* potassium lutetium tin sulfide KLuSnS₃ [Cmcm, No. 63]: ML-r2SCAN+rVV10 estimated band gap 1.59 eV
* cesium potassium calcium chloride CsKCaCl₄ [Pnma, No. 62]: ML-r2SCAN estimated band gap 5.75 eV
* strontium scandium iron oxide Sr₃ScFe₃O₉ [P2₁/c, No. 14]: ML-r2SCAN+U estimated band gap 2.80 eV
* zirconium tin carbide Zr₃SnC [Pm3̄m, No. 221]: ML-r2SCAN+rVV10 estimated band gap 0.00 eV
* PtS₄Sb₂ [P4/ncc, No. 130]: ML-r2SCAN+rVV10 estimated band gap 0.57 eV
* La₃Ni₅Si₂Sn₄ [P2₁/m, No. 11]: ML-r2SCAN estimated band gap 0.00 eV
* Na2AgCO4 [P42/m]: ML-r2SCAN estimated band gap 0.58 eV
* Na₂O₇Se₂ [Imma, No. 74]: ML-r2SCANh estimated band gap 3.90 eV